ML estimates for possibly hypothetical materials (not simulated directly)

TaPd3 on SiGe(001) / ML-r²SCAN with HSE06 band edges (remark: this method failed a lab check) / Schottky barrier to the conduction band 0.70 eV
CaZn₆O₇ (R3) / ML-r²SCAN+rVV10 / bulk modulus B_0 135 GPa
Zr₄Cu₃As₈ (P4̄2m) / ML-r²SCAN / predicted bandgap energy 0.00 eV
Hf2Tl2N (P-3m1), (10-13) surface / ML-RPBE / energy of hydrogen adsorption with the revised Perdew–Burke–Ernzerhof (RPBE) functional -0.43 eV
Ag₂CaP₄O₁₂(001) (P4/nbm) / ML-r²SCAN / ionization energy 5.69 eV
CaAl₂O₄ (Fd3̄m) / ML-r²SCAN / average electron effective mass 0.41 m_0
CeMnO₄ (Cmmm) / ML-HSE06 / predicted bandgap energy 2.03 eV
TaN(101̄0) [P6̄m2]/Si₂N₂O(100) junction / ML-r²SCAN+rVV10 (remark: this method failed a lab check) / work of separation 2.04 J m-2
a-Si-Ni-Zr (38 at.% Ni and 20 at.% Zr, balance Si) / ML-r²SCAN (remark: a learned potential made the glass) / formation energy relative to the pure elements -0.58 eV/atom
CsLaP₂S₆(001) (P2₁/c) / ML-r²SCAN / ionization energy 5.59 eV
ordered W₀.₅Mo₀.₅O₃ (Amm2), Mo and W on each other's sites, charge: 0 / ML-r²SCAN / formation energy of a pair of neighbouring anti-site defects -0.05 eV
amorphous lanthanum strontium oxide (Sr/(La+Sr) = 0.37) / ML-r²SCAN (remark: a learned potential made the glass) / DC dielectric constant 20.7
a-Si-Sr (48 at.% Sr, balance Si, 1.868 g/cm3) / ML-r²SCAN+rVV10 (remark: a learned potential made the glass) / Young's modulus E 39.3 GPa
InPaV₂O₈ (I4̄), In vacancy defect (Va_In) / ML-HSE06 (remark: further charges may be stable) / charge-state transition level (0/-) referenced to the VBM 0.47 eV
interface of ZnₓCd₁₋ₓSe (x = 0.375) with Hg₀.₁₈₇₅Cd₀.₈₁₂₅S₀.₆₈₇₅Se₀.₃₁₂₅ (substrate: InP(001)) / ML-HSE06 + SOC (remark: this method failed a lab check) / conduction band lineup (Hg₀.₁₈₇₅Cd₀.₈₁₂₅S₀.₆₈₇₅Se₀.₃₁₂₅ measured from Zn₀.₃₇₅Cd₀.₆₂₅Se) -0.40 eV
Cd0.9375Mg0.0625Se/In0.3125Ga0.6875As0.1875Sb0.8125 on GaSb(110) / ML-HSE06 + SOC (remark: this method failed a lab check) / conduction band lineup (In₀.₃₁₂₅Ga₀.₆₈₇₅As₀.₁₈₇₅Sb₀.₈₁₂₅ measured from Cd₀.₉₃₇₅Mg₀.₀₆₂₅Se) 0.31 eV
O₁₈H₁₂N₆NiP₄ (P1̄) / ML-r²SCAN+rVV10 / average electron effective mass 23.7 m_0
Fe2Mo3O8 (P63mc), Fe and Mo on each other's sites, charge: 0 / ML-r²SCAN+U / formation energy of a pair of neighbouring anti-site defects 1.41 eV
CuPd(110) on a SrO(001) substrate / ML-r²SCAN+rVV10 (remark: this method failed a lab check) / work of separation 1.11 J m-2
AlInN₂(010) [wurtzite (10-10)]/hexagonal MoTe₂(0001) junction, lattice match 2 / ML-r²SCAN+rVV10 (remark: this method failed a lab check) / work of separation 0.53 J m-2
MoTa/a-HfO₂, with 2 interfacial O atoms per nm² / ML-r²SCAN (remark: a learned potential made the glass) / unrelaxed work of separation 3.12 J m-2
Ca2ZrO4 (Pbam), interstitial Zr / ML-DD-RSH-CAM (remark: further charges may be stable) / charge-state transition level (+/0) referenced to the VBM 6.18 eV
NaLaMo₂O₈ (I4̄) / ML-r²SCAN / static dielectric constant κ 12.5
LiPt2Mn (Fm-3m) / ML-r²SCAN / E_form -0.65 eV/atom
Pm-3n Mo3Ga(110) on F-43m ZnSe(110), fit 2 / ML-r²SCAN+rVV10 (remark: this method failed a lab check) / work of separation 2.50 J m-2
Mn15Si8O32 (P1) / ML-HSE06 / high-frequency relative permittivity 3.47
Pt₃HgRu₂ (I4₁/amd) / ML-r²SCAN, quasi-harmonic to first order / average linear CTE at room temperature (r2SCAN) 10.4 ppm/°C
Cd(101̄0) contact to monolayer ZrS₂ / ML-r²SCAN+rVV10 with HSE06 band edges (remark: this method failed a lab check) / Schottky barrier to the conduction band 0.29 eV
In0.625Al0.375As0.375P0.625/Al0.5Ga0.5Sb on InP(001) / ML-HSE06 + SOC (remark: this method failed a lab check) / valence band lineup (In₀.₆₂₅Al₀.₃₇₅As₀.₃₇₅P₀.₆₂₅ measured from Al₀.₅Ga₀.₅Sb) -1.05 eV
LaIn(PO₄)₂(011̄1) (P3̄), from the bulk band edges / ML-HSE06 / ionization energy 8.85 eV
interface of InₓGa₁₋ₓAs (x = 0.8125) with In₀.₁₂₅Al₀.₈₁₂₅Ga₀.₀₆₂₅As (substrate: In₀.₂₅Al₀.₇₅As(001)) / ML-HSE06 + SOC (remark: this method failed a lab check) / conduction band lineup (In₀.₁₂₅Al₀.₈₁₂₅Ga₀.₀₆₂₅As measured from In₀.₈₁₂₅Ga₀.₁₈₇₅As) 0.88 eV
interface of InₓAl₁₋ₓP (x = 0.875) with MgS₀.₁₂₅Se₀.₇₅Te₀.₁₂₅ (substrate: InAs(110)) / ML-HSE06 + SOC (remark: this method failed a lab check) / valence band lineup (In₀.₈₇₅Al₀.₁₂₅P measured from MgS₀.₁₂₅Se₀.₇₅Te₀.₁₂₅) 1.00 eV